Surrogate-model predictions

Calculations on tetragonal tin (110) with a tantalum nitride (101̄1) [P6̄m2] overlayer with surrogate r2SCAN+rVV10 yield a work of separation of 2.83 J/m². With surrogate r2SCAN+rVV10, we obtain for orthorhombic calcium hydride (001) with a cubic rubidium hexachloroplatinate (111) overlayer a work of separation of 0.57 J/m². With surrogate r2SCAN+rVV10, we obtain for cubic niobium (100) with a cubic TmAu (111) overlayer a work of separation of 2.94 J/m². With surrogate r2SCAN+rVV10, we obtain for rhombohedral SnSb₂Te₄ (0001) with a cubic silicon (100) overlayer a work of separation of 0.85 J/m². With surrogate r2SCAN+rVV10, we obtain for hexagonal beryllium oxide (0001)A with a trigonal Mg₄Ta₂O₉ (0001) overlayer a work of separation of 2.66 J/m². Calculations on tetragonal copper zinc germanium sulfide (110) with a cubic gold (100) overlayer with surrogate r2SCAN+rVV10 (remark: this method failed a lab check: work of separation) yield a work of separation of 1.02 J/m². Calculations on hexagonal rhodium monotelluride (101̄0) with a cubic TmIn₃ (110) overlayer with surrogate r2SCAN+rVV10 yield a work of separation of 1.68 J/m². Calculations on Cmcm HfGe2(001) on Pnma NaMgF3(101) with surrogate r2SCAN+rVV10 (remark: this method failed a lab check: work of separation) yield a work of separation of 0.89 J/m². With surrogate r2SCAN+rVV10, we obtain for Fd-3m ZnAl2S4(100) on I4/mmm Ca4As2O(001) a work of separation of 0.67 J/m². Calculations on cubic silicon (110) with a cubic Mo₃Ga (110) overlayer with surrogate r2SCAN+rVV10 (remark: this method failed a lab check: work of separation) yield a work of separation of 3.94 J/m². With surrogate r2SCAN+rVV10, we obtain for cubic silver chloride (100) with a cubic LuIr₂ (111) overlayer (remark: this method failed a lab check: work of separation) a work of separation of 2.41 J/m². Calculations on orthorhombic Ir₂Si (001) with a cubic niobium (100) overlayer with surrogate r2SCAN+rVV10 yield a work of separation of 5.16 J/m². With surrogate r2SCAN+rVV10, we obtain for the interface between titanium nitride (001) and rock salt-structured calcium oxide (001) (remark: this method failed a lab check: a work of adhesion's change between two substrates) a work of separation of 0.69 J/m². Calculations on orthorhombic calcium scandate (100) with a rhombohedral MgPSe₃ (0001) overlayer with surrogate r2SCAN+rVV10 yield a work of separation of 0.38 J/m². Calculations on the interface between lead (001) and Mo-terminated A15-structured trimolybdenum silicide (110) with surrogate r2SCAN+rVV10 (remark: this method has passed no lab check, and failed one on pairs that react) yield a work of separation of 2.57 J/m². With surrogate r2SCAN+rVV10, we obtain for cubic potassium hexachlorostannate (111) with a tetragonal indium (101) overlayer (remark: this method failed a lab check: work of separation) a work of separation of 0.24 J/m². Calculations on cubic barium stannate (110) with a tetragonal thorium oxysulfide (001) overlayer with surrogate r2SCAN+rVV10 yield a work of separation of 1.48 J/m². Calculations on cubic ceria (110) with a cubic Co₂MnGe (110) overlayer with surrogate r2SCAN+rVV10 (remark: this method failed a lab check: work of separation) yield a work of separation of 2.34 J/m². Calculations on orthorhombic rubidium trisulfide (110) with an orthorhombic diniobium carbide (100) overlayer with surrogate r2SCAN+rVV10 (remark: this method failed a lab check: work of separation) yield a work of separation of 1.68 J/m². With surrogate r2SCAN+rVV10, we obtain for cubic iron (110) with a cubic holmium arsenide (100) overlayer a work of separation of 2.23 J/m². Calculations on hexagonal Ru₇B₃ (101̄0) with a tetragonal Gd₂BiO₂ (101) overlayer with surrogate r2SCAN+rVV10 yield a work of separation of 2.35 J/m². With surrogate r2SCAN+rVV10, we obtain for I4/mcm Zr2Ni(101) on R-3m Y2C(10-14) a work of separation of 2.26 J/m². Calculations on tetragonal potassium tetrachloroplatinate (100) with a hexagonal Hf₅Si₃ (0001) overlayer with surrogate r2SCAN+rVV10 (remark: this method failed a lab check: work of separation) yield a work of separation of 0.91 J/m². Calculations on P6/mmm BaAg5(10-10) on P4/mmm Ba2Nb5O9(001) with surrogate r2SCAN+rVV10 yield a work of separation of 1.15 J/m². With surrogate r2SCAN+rVV10, we obtain for the interface between sodium (110) and litharge-structured lead(II) oxide (001) (remark: this method failed a lab check: a work of adhesion's change between two substrates) a work of separation of 0.31 J/m². Calculations on orthorhombic strontium bismuth tantalate (100) with an orthorhombic silicon disulfide (110) overlayer with surrogate r2SCAN+rVV10 yield a work of separation of 0.24 J/m². With surrogate r2SCAN+rVV10, we obtain for tetragonal yttrium tetraboride (100) with a cubic nickel monoaluminide (111) overlayer a work of separation of 3.23 J/m². With surrogate r2SCAN+rVV10, we obtain for P21/c Pd7Se2(001) on Pnnm Pd2B(101) a work of separation of 3.05 J/m². With surrogate r2SCAN+rVV10, we obtain for tetragonal magnesium germanium phosphide (100) with an orthorhombic calcium hydride (001) overlayer a work of separation of 0.83 J/m². Calculations on orthorhombic Cu₃Al (100) with a cubic silver (111) overlayer with surrogate r2SCAN+rVV10 yield a work of separation of 2.41 J/m². Calculations on Fd-3m PrPt2(100) on I4/mmm Pt2Si(100) with surrogate r2SCAN+rVV10 yield a work of separation of 3.13 J/m². With surrogate r2SCAN+rVV10, we obtain for the interface between tantalum (110) and pseudobrookite-structured tantalum(V) nitride (110) (remark: this method failed its lab check) a work of separation of 3.1 J/m².